About these data: all values are estimated by a machine-learned model of the named method and are neither calculated nor measured. Some random noise has been added.

We report the surrogate DFT-HSE06 association energy (neutral pair from neutral constituents, positive means attraction) for O on N's site next to interstitial Cu in wurtzite GaN (P63mc) as 0.75 eV.
The surrogate DFT-HSE06 interstitial trapping energy (energy before capture minus energy after, neutral charge states throughout) for an extra cobalt atom between lattice sites bound to the vacancy-centred N2V cluster in Ge is 2.2 eV.
When Ir₂Si (Co2Si type) on Ge (110) with a substitutional sulfur atom at the interface (remark: an idealized interface) is treated with surrogate DFT-r2SCAN, the segregation energy (negative when the best interface site is more stable than a site inside the semiconductor) is about -2.6 eV.
Surrogate r²SCAN+rVV10 predicts the work of separation for Sr (111) bonded to TaN-terminated Ta₂N (-12-11) with hydrogen impurities at 5.9e14 cm⁻² in between (remark: this method has passed no lab check, and failed one on pairs that react) to be about 1.6 J m⁻².
For the binding energy (positive if they attract) (between neutral defects) for a complex of substitutional Li on the Si site and substitutional Pd on the Si site (Li_Si–Pd_Si) in sinoite (Si2N2O), the surrogate DFT-HSE06 value is 1.7 eV.
Result for C in an interstitial position next to Ru in an interstitial position in bixbyite indium(III) oxide (#206), surrogate DFT-HSE06 level, Eb (neutral pair from neutral constituents, > 0 is attractive): about 1.47 eV.
For Cr on Cd's site next to Cu on Cd's site in zinc-blende CdTe (F-43m), we find the surrogate DFT-HSE06 binding energy Eb (energy released on pairing) for neutral pair from neutral constituents to be 1.3 eV.
At the surrogate DFT-HSE06 level, the E_b for neutral defects (positive means attraction) for the F-N pair (F_O–N_O) in monoclinic HfO2 is about 3.85 eV.
In surrogate DFT-r2SCAN, the relaxed interfacial work of separation associated with the Cu (111)/corundum-type Al₂O₃ (11-20) interface with 0.16 ML of sulfur (remark: not checked against measurements) is 0.39 J m⁻².
Checked the surrogate DFT-HSE06 pair binding strength (energy by which the neutral pair lies below its separate neutral constituents) for a pair of adjacent defects in single-layer MoTe₂ comprising one tungsten atom adsorbed on the sheet and the Cd_Te substitutional defect and got 0.8 eV.
Q: What is the surrogate r²SCAN+rVV10 relaxed separation work (lower of the values for leaving the impurity on the film or on the substrate) for the interface between Ru (0001) and Ni₂B (101) containing a sheet density of 1.3e15 carbon atoms per cm² (remark: this method has passed no lab check, and failed one on pairs that react)? A: about 4.1 J m⁻².
Density functional theory with surrogate DFT-HSE06 puts the binding energy Eb (neutral pair from neutral constituents, energy released on pairing) for Ge on Si's site next to interstitial Co in diamond cubic Si (Fd-3m) at about 0.1 eV.
Applied to a pair made of a Sc atom occupying a Ge lattice site and the Zr interstitial (Sc<sub>Ge</sub>–Zr<sub>i</sub>) in zinc-blende SiGe (F-43m, atomically ordered alloy), surrogate DFT-HSE06 gives the E<sub>b</sub> (neutral pair from neutral constituents, positive = bound) as about 2.25 eV.
